Rough figures, taken from calculations and perturbed at random

Cu migration by the interstitial mechanism in ZrO2 (P21/c) (monoclinic, charge +2, unpaired electrons: 1) was studied in approximate r²SCAN, where its migration barrier (in all three dimensions) equals 2.68 eV.
Within approximate HSE06, migration of the Se_P–V_P pair in zinc blende gallium phosphide (q = -2) is found to have a migration barrier (in all three dimensions) of 2.79 eV.
Within approximate r²SCAN, interstitial F diffusion in monoclinic hafnium oxide (q = +1) (remark: The r2SCAN search in 96 sites also met a path whose top is at only about 1.8 eV; At the highest saddle the closed shell isn't the lowest electronic state; If the spin changes on the way, to 2 unpaired electrons, the barrier in r2SCAN could be as low as 1.86 eV; If the spin changes on the way, to 2 unpaired electrons, the barrier in HSE06 could be as low as 2.31 eV) is found to have a migration barrier (within the (1 0 0) plane) of 2.02 eV.
Within approximate r²SCAN, interstitial Sn diffusion in zircon-type hafnium silicate (q = +4) is found to have a migration barrier (along [0 0 1]) of 1.67 eV.